Machine-learning estimates, not calculations

Within estimated r2SCAN+rVV10, Mn2Au(001)/MoP(10-11) is found to have a work of separation of 3.52 J/m².